Machine-learning estimates for known or invented materials (not first-principles results).

| crystal | symmetry | case | method | remark | result |
|---|---|---|---|---|---|
| orthorhombic In4IrMg | Pmma | (001) surface | ML-RPBE | - | energy of adsorption of CO (GGA-RPBE) -0.7 eV |
| orthorhombic Ti3Zn4O10 | Pbca | - | ML-HSE06 | - | estimated E_g 4.1 eV |
| B-terminated ScB2(0001) (aluminium diboride structure) covered by Ni(111) | - | - | ML-r²SCAN+rVV10 | this method failed a lab check | reversible work per unit area to separate the interface into two free surfaces 5.5 J m-2 |
| YPd4Au | F-43m | (100) surface | ML-r²SCAN | - | work function 4.6 eV |
| tetragonal W4TaSi10 | I4/mmm | - | ML-r²SCAN | - | plasma frequency ω_p 3.2 eV |
| NiMg | P63/mmc | (10-10) surface | ML-RPBE | - | DFT-RPBE adsorption energy E_ads of O -0.9 eV |
| tetragonal Zn2SrNaF8 | I-4 | - | ML-HSE06 | - | estimated E_g 0.0 eV |
| amorphous In9Se91 (at.%) | - | - | ML-r²SCAN+rVV10 | a learned potential made the glass | density ρ 4.5 g/cc |
| orthorhombic CdLi2SiO4 | Pnma | - | ML-PBE0 | - | ion-clamped dielectric constant 2.8 |
| F-43m CdTe(110) on P4/nmm PrSF(001) | - | - | ML-r²SCAN+rVV10 | this method failed a lab check | work per unit area to separate the interface into two free surfaces 0.3 J m-2 |
| GaAs1−xPx (x = 0.8125)–In0.1875Al0.3125Ga0.5As heterointerface (substrate: GaAs0.3125P0.6875(001)) | - | - | ML-HSE06+SOC | this method failed a lab check | VBO (first layer − the second layer) -0.4 eV |
| cubic Cd2SrGe6B24 | P2_13 | - | ML-r²SCAN+rVV10 | - | estimated E_g 1.6 eV |
| KH | Fm-3m | Pm on K's site | ML-r²SCAN with HSE06 band edges | further charges may be stable; 4f levels left out | charge-state transition level (0/−1) referenced to the VBM 4.4 eV |
| orthorhombic BaZnF4 (barium zinc fluoride) | Cmc2_1 | Te(F) defect | ML-r²SCAN with HSE06 band edges | further charges may be stable | charge-state transition level (+1/0) referenced to the VBM 2.7 eV |
| Ag3Ir gate electrode on amorphous Al2O3 | - | - | ML-r²SCAN | a learned potential made the glass | work of separation W_sep without relaxation 0.6 J m-2 |
| hexagonal AlMnLa3S7 | P6_3 | - | ML-r²SCAN and HSE06 | - | static ε_r 17 |
| tetragonal AlCa2Ba | P4mm | (001) surface | ML-RPBE | - | DFT-RPBE adsorption energy E_ads of S -3.1 eV |
| amorphous Si49Fe43Al8 oxide | - | - | ML-r²SCAN+rVV10 | a learned potential made the glass | density ρ 3.2 g/cc |
| NbCr2/InP(110) contact | - | - | ML-r²SCAN with HSE06 band edges | this method failed a lab check | n-SBH 0.3 eV |
| CaY3Sb4 | P2/c | - | ML-r²SCAN+rVV10 | - | shear modulus 28 GPa |
| monoclinic AuLaO3 | C2/m | (021) surface | ML-r²SCAN | - | VBM depth below vacuum 5.6 eV |
| monoclinic NiFe2Li2Br10 | C2/m | - | ML-HSE06 | - | estimated E_g 2.5 eV |
| orthorhombic MgSc6Si2 | Immm | - | ML-r²SCAN | - | compression modulus 70 GPa |
| cubic Rh3Mn | Pm-3m | - | ML-PBEsol+SOC | - | electron-phonon resistivity at 300 K 22 μΩ cm |